ML estimates for possibly hypothetical materials (not first-principles results):

At the ML-r2SCAN+rVV10 level, La14H14Mn2N2Se16As2 [P-1, triclinic] shows an estimated band gap of 1.4 eV. At the ML-r2SCAN level, SrPdPtZn2 [P4/nmm, tetragonal] shows an estimated band gap of 0.0 eV.